{"formula": "W3VSe6S2", "sg": "P-6m2, #187", "xc": "ML-r²SCAN+rVV10", "E_form [eV/atom]": -0.73}
{"formula": "interface between Sr and AlN (10-10)", "xc": "ML-r²SCAN", "γ_int [J/m2]": 1.43}
{"formula": "interface between Pt2Si and AlAs (110)", "xc": "ML-r²SCAN", "γ_int [J/m2]": 0.67}
{"formula": "IrMg2Se", "sg": "P-4m2, #115", "case": "magnesium diffusion via vacancies, ion charge: 2, path: the easiest", "xc": "ML-r²SCAN+rVV10 on a learned potential's paths", "migration energy ΔE_m [eV]": 0.72}
{"formula": "BaSO4", "sg": "Cmcm", "case": "interstitial O", "xc": "ML-DD-RSH-CAM", "remark": "further charges may be stable", "(0/−) defect level above the top of the valence band [eV]": 5.37}
{"formula": "Ta2Al3ZnCoAu6", "sg": "Cmc21", "case": "(130) surface", "xc": "ML-r²SCAN", "specific surface energy [J/m2]": 1.39}
{"formula": "MgB2SiN4(102)", "sg": "I-42m, #121", "xc": "ML-r²SCAN+rVV10", "ionization potential [eV]": 5.28}
{"formula": "Zn9Ir2Fe", "sg": "P6_3/mmc, #194", "xc": "ML-r²SCAN", "G [GPa]": 48.2}
{"formula": "PdGdSbO6(0001)", "sg": "P312, #149", "xc": "ML-r²SCAN+U", "ionization potential [eV]": 5.46}
{"formula": "Al3MnCa2", "sg": "C2, #5", "xc": "ML-r²SCAN", "plasma frequency ω_p [eV]": 2.49}
{"formula": "LaxY1−xScO3 (x = 0.5)/CaSnO3 (substrate: La0.5Y0.5ScO3(001))", "xc": "an ML model of a dielectric-dependent hybrid + SOC", "remark": "this method failed a lab check", "barrier height for electrons going from La0.5Y0.5ScO3 to CaSnO3 [eV]": -2.35}
{"formula": "4H-SiC with an a-LuScO3 overlayer", "xc": "ML-r²SCAN with hybrid band edges", "remark": "a learned potential made the glass; this method failed a lab check", "conduction band offset (LuScO3 relative to 4H-SiC) [eV]": 0.36}
{"formula": "Pd4Ag7MnZrNa", "sg": "Fm-3m, #225", "xc": "ML-r²SCAN", "estimated band gap E_g [eV]": 0.00}
{"formula": "Y2SbS", "sg": "R-3m", "xc": "ML-r²SCAN+rVV10", "G [GPa]": 49}
{"formula": "P-6m2 NbN (10-10) deposited on I-42m Cu2CdSnS4 (001)", "xc": "ML-r²SCAN+rVV10 with HSE06 band edges", "remark": "this method failed a lab check", "electron injection barrier [eV]": 0.67}
{"formula": "LaY2Ga3Si2AsRh6(111)", "sg": "P4/nmm, #129", "xc": "ML-r²SCAN", "workfunction [eV]": 4.00}
{"formula": "Na2BiPuO6", "sg": "Cmce", "xc": "ML-r²SCAN+U", "static dielectric constant κ": 20.9}
{"formula": "Cu3LaSi2", "sg": "Cmmm, #65", "xc": "ML-HSE06", "estimated band gap E_g [eV]": 0.00}
{"formula": "Zr0.44Al0.38Si0.18Ox glass", "xc": "ML-r²SCAN", "remark": "a learned potential made the glass", "per-atom formation energy [eV/atom]": -3.21}
{"formula": "Ge–Sb–S glass (29 at.% Ge, 21 at.% Sb and 50 at.% S)", "xc": "ML-r²SCAN with HSE06's shift", "remark": "a learned potential made the glass; this method failed a lab check", "estimated optical band gap E_g from the Tauc plot [eV]": 1.00}
{"formula": "Sn–Y–Se glass (50 at.% Sn, 22 at.% Y and 28 at.% Se)", "xc": "ML-r²SCAN", "remark": "a learned potential made the glass", "zero-frequency dielectric constant": 25.9}
{"formula": "Ge10H11BrN2OSe", "sg": "P-1, #2", "xc": "ML-r²SCAN+rVV10", "hole effective mass m_h* [mₑ]": 2.35}
{"formula": "Ir2MnCr(112)", "sg": "P4_2/mmc, #131", "xc": "an ML model of the study of adsorption in HSE06 (starting from r²SCAN's structures)", "E_ads of HCOO (HSE06) [eV]": -2.01}
{"formula": "InxAl1−xAs (x = 0.0625)/Al0.875Ga0.125As0.875Sb0.125 (substrate: GaAs0.4375P0.5625(001))", "xc": "ML-HSE06 + SOC", "remark": "this method failed a lab check", "barrier height for holes going from In0.0625Al0.9375As to Al0.875Ga0.125As0.875Sb0.125 [eV]": -0.29}
{"formula": "Tl6Ge2O7", "sg": "P-3, #147", "xc": "ML-r²SCAN", "bulk modulus B_0 [GPa]": 20.0}
{"formula": "Mn3Al48CuOsRu3", "sg": "Amm2", "xc": "ML-r²SCAN", "plasma frequency ω_p [eV]": 2.37}
{"formula": "Sn–Ge–Sb–Se glass (6 at.% Sn, 9 at.% Ge, 7 at.% Sb and 78 at.% Se)", "xc": "ML-r²SCAN with HSE06's shift", "remark": "a learned potential made the glass; this method failed a lab check", "estimated optical band gap E_g from the Tauc plot [eV]": 1.41}
{"formula": "Cs2PbF6", "sg": "P-3m1", "case": "interstitial H, in the growth that favours it most", "xc": "ML-r²SCAN with HSE06 band edges", "remark": "further charges may be stable", "defect formation energy E^f for a mid-gap Fermi level [eV]": 0.02}
{"formula": "amorphous La54Al46 oxide", "xc": "an ML model of a learned potential", "specific mass [g/cc]": 4.92}
{"formula": "ML ZrSe2 in contact with Au (110)", "xc": "ML-r²SCAN+rVV10 with HSE06 band edges", "remark": "this method failed a lab check", "electron injection barrier [eV]": 0.26}
{"formula": "Bi2TeSe2", "sg": "R-3m, #166", "xc": "ML-r²SCAN+rVV10", "estimated band gap E_g [eV]": 0.94}
{"formula": "BeLiAs(0001)", "sg": "R3m, #160", "xc": "ML-r²SCAN", "specific surface energy [J/m2]": 0.52}